Crystal, Functional, Remark, Effective work function [eV]
crystalline HfZrC2 gate electrode on a-Al2O3, ML-r2SCAN, a learned potential made the glass; this method failed a lab check, 4.5